Estimates for ideal, clean interfaces

estimated r2SCAN+rVV10 predicts that trigonal AlPO₄(101̄0) with a rhombohedral Ga₂O₃(011̄2) overlayer has an ideal work of separation of 1.29 J m-2.
estimated r2SCAN+rVV10 gives P6/mmm TaB2(10-11) on R-3m RbLuSe2(10-14) (remark: this method failed a lab check: work of separation) an ideal work of separation of 0.84 J m-2.
estimated r2SCAN+rVV10 predicts that β-Co(111) with a cubic RhSi(111) overlayer has an ideal work of separation of 3.72 J m-2.
estimated r2SCAN+rVV10 gives rhombohedral Al₄C₃(0001) with a cubic ZrIr₃(100) overlayer (remark: this method failed a lab check: work of separation) an ideal work of separation of 3.22 J m-2.
estimated r2SCAN+rVV10 gives Pnma GaO2H(100) on Fm-3m PbS(100) an ideal work of separation of 0.33 J m-2.
estimated r2SCAN+rVV10 gives orthorhombic LaScO₃(100) with a hexagonal PtSn(101̄0) overlayer (remark: this method failed a lab check: work of separation) an ideal work of separation of 1.1 J m-2.
estimated r2SCAN+rVV10 predicts that Fd-3m YIr2(110) on P2/c InTaO4(010) (remark: this method failed a lab check: work of separation) has an ideal work of separation of 2.06 J m-2.
estimated r2SCAN+rVV10 predicts that monoclinic LuNbO₄(010) with a β-Co(111) overlayer (remark: this method failed a lab check: work of separation) has an ideal work of separation of 0.91 J m-2.
estimated r2SCAN+rVV10 predicts that Cmcm CaPtO3(001) on R-3m YOF(0001) has an ideal work of separation of 0.66 J m-2.
estimated r2SCAN+rVV10 predicts that hexagonal Hf₅Al₃N(101̄0) with a hexagonal Mg(0001) overlayer has an ideal work of separation of 1.97 J m-2.
estimated r2SCAN+rVV10 predicts that cubic Pd₁₆S₇(110) with a body-centered cubic V(110) overlayer has an ideal work of separation of 4.62 J m-2.
estimated r2SCAN+rVV10 gives rhombohedral Sb₂Te₃(0001) with an orthorhombic Cd₂GeAs₄(100) overlayer an ideal work of separation of 0.39 J m-2.
estimated r2SCAN+rVV10 gives rhombohedral BaTiF₆(011̄2) with a hexagonal NbN(101̄1) overlayer (remark: this method failed a lab check: work of separation) an ideal work of separation of 1.57 J m-2.
estimated r2SCAN+rVV10 predicts that orthorhombic In₄Se₃(010) with an antifluorite Rh₂P(100) overlayer (remark: this method failed a lab check: work of separation) has an ideal work of separation of 1.38 J m-2.
estimated r2SCAN+rVV10 gives α-CaF₂(111) with a cubic CsHgF₃(100) overlayer an ideal work of separation of 0.59 J m-2.
estimated r2SCAN+rVV10 gives cubic PtAl(110) with a tetragonal Pt₂Si(112) overlayer an ideal work of separation of 3.16 J m-2.